These calculated values have been blurred a little, so none is exact.

Turning to Sc on the Mg site adjacent to N on the O site (Sc_Mg–N_O) in MgO, the approximate DFT (r2SCAN) lowest energy found at a separation of 4.7 Å relative to the nearest-neighbor pair (charge state 0) amounts to 0.57 eV.
For Ge vacancy in zinc-blende SiGe (F-43m, an ordered alloy) (remark: v_Ge(0) can rearrange into a lower defect; v_Ge(-1) can rearrange into a lower defect), approximate DFT (r2SCAN) gives the charge-state transition level (0/−) referenced to the VBM as about -0.1 eV.
Question: For the CdZnTe2(001)–PtGe interface (remark: this method failed a lab check: a barrier's change between two contacts on one III–V crystal; this method failed a lab check: a barrier's change between two nitrides or other such compounds on Si or Ge), what is the Φ_Bn in approximate r2SCAN with HSE06 band edges? Answer: 1.13 eV.
Result for Ag alloyed with Na (T = 500 K), approximate DFT (r2SCAN) level, free energy of grain boundary segregation: about -0.35 eV.
With exchange and correlation described by approximate r2SCAN+rVV10 with HSE06 band edges, the conduction-band offset (WSi2N4 minus Bi2Se3) for a bilayer with WSi2N4 on top of Bi2Se3 is about 2.1 eV.
For the rhombohedral Bi3Se4(0001)/rhombohedral MoS2(0001) interface (remark: this method failed a lab check: work of separation), approximate r2SCAN+rVV10 gives the work of interfacial separation as 0.4 J/m^2.
With the approximate DFT (r2SCAN) functional, the charge-state transition level (6+/4+) referenced to the VBM for N on the O site adjacent to F on the O site (N_O–F_O) in rutile GeO2 (remark: F_O–N_O(+6) may not be converged; F_O–N_O(+4) may not be converged; the host may rearrange around F_O–N_O(+6)) works out to -1.04 eV.
For CoRu on amorphous ZrO2 (remark: a learned potential made the glass), we find the approximate DFT (r2SCAN) unrelaxed work of separation to be 1.79 J/m^2.
Property: lowest energy found at a separation of 3.75 Å relative to the nearest-neighbor pair (charge state +1); system: Ga on Zr's site next to a vacancy of O in monoclinic ZrO2 (P21/c); approximate DFT (r2SCAN) value: 1.10 eV.
